Note: every value here is a machine-learned estimate of the named method's result; none was calculated or measured. Some random noise has been added.

Surrogate HSE06 association energy (energy released on pairing, with all species neutral) for the 1NN complex of P occupying one O site with one Ti atom in an interstitial position in ZnO: 2.5 eV.
Here the binding energy (cost of moving the two defects far apart, all species neutral) for hafnon, HfSiO4 containing the N interstitial and a single Nb interstitial as nearest neighbours is given by surrogate HSE06 as 5.48 eV.
Estimated neutral binding energy (referenced to the two isolated neutral defects, positive if pairing is favoured) for substitutional Sb on the S site adjacent to a single Ta interstitial in zinc-blende ZnS (surrogate HSE06): about 3.33 eV.
The surrogate HSE06 number for the binding energy (energy released when two neutral defects form a neutral pair) of Se occupying one S site next to one O atom in an interstitial position in bulk 2H-WS2 is 0.5 eV.
Property: pair binding strength (energy by which the neutral pair lies below its separate neutral constituents); system: zinc-blende AlAs with a single F atom replacing As sitting right next to one Ni atom in place of a host Al atom; surrogate HSE06 value: about 1.31 eV.
Our surrogate HSE06 estimate of the binding energy (neutral pair relative to its separate neutral parts, positive if bound) for a vacancy left by a missing O atom next to a vacancy left by a missing O atom in Cu2O (Pn-3m) is about 0.64 eV.
When the N adatom directly beside the Ru adatom in monolayer WS2 is treated with surrogate HSE06, the binding energy (neutral pair relative to its separate neutral parts, positive if bound) is 3.6 eV.
Q: What is the surrogate HSE06 complex binding energy (sum of the two neutral formation energies minus that of the neutral pair) for Y on the C sublattice and the N interstitial on neighbouring sites in diamond? A: 2.9 eV.
Within the surrogate HSE06 approximation, the neutral-pair binding energy (positive when the pair is more stable than its separate neutral parts) for Ca on the Zn sublattice immediately neighbouring a single Br atom replacing Se in zinc-blende ZnSe takes the value 0.47 eV.
For reference, the surrogate HSE06 defect-pair binding energy for one Ag atom adsorbed on the sheet and N at a site normally held by Mo on neighbouring sites in monolayer MoTe2 (remark: all defects neutral) is 2.37 eV.
Our surrogate HSE06 estimate of the pair binding strength (energy by which the neutral pair lies below its separate neutral constituents) for a complex of one C atom in place of a host Ti atom and B substituting for Ti at nearest-neighbour separation in anatase TiO2 is 0.94 eV.
